Properties predicted by machine learning for known or invented materials (not simulated directly):

amorphous SiO2/HfO2 interface with 10.9×10¹⁴ cations per cm² (50% La, 50% Lu) added as an oxide layer / ML-DFT (r2SCAN) (remark: a learned potential made the glass; this method failed a lab check; the HfO2 is largely crystalline) / V_th shift -0.45 V
SrCu2GeS4 (P3221), Sb on Ge's site / ML-r²SCAN with HSE06 band edges (remark: further charges may be stable) / (+1/0) level relative to the valence band maximum 1.2 eV
Sc3Ni2In (P4/mmm) / ML-DFT (r2SCAN) / shear modulus 44 GPa
a-S49As33Sb13Si5 / ML-r²SCAN+D3 (remark: a learned potential made the glass) / estimated bandgap energy with band tails omitted 1.9 eV
CuSi8Sn12Ge8P3 (P3m1, trigonal) / ML-DFT (r2SCAN) / shear modulus 38 GPa
RbYScTlS4 (P-1), (2-21) surface / ML-DFT (r2SCAN) / E_vac − E_VBM 4.8 eV
a-Al0.6Mg0.32Y0.08O0.58N0.51 / ML-r²SCAN+rVV10 (remark: a learned potential made the glass) / density 3.2 g/cm3
W, isolated Ru impurity / ML-DFT (r2SCAN) / impurity solution energy relative to its pure element 0.9 eV
Hf4Ta2B5Rh5C4(0001) surface (P3m1, trigonal) / ML-DFT (r2SCAN) / H adsorption energy (r2SCAN) -0.3 eV
a-Te64Ge15Si11Se10 / an ML model of a learned potential / density 4.8 g/cm3
CdZnOSe (Pnma, orthorhombic) / ML-DFT (r2SCAN) / effective mass of a hole (m*_h) 0.8 m_0
Im-3m Fe(111) on P63/mmc LaSeF(10-10) / ML-r²SCAN+rVV10 with HSE06 band edges (remark: this method failed a lab check) / Φ_Bn 0.3 eV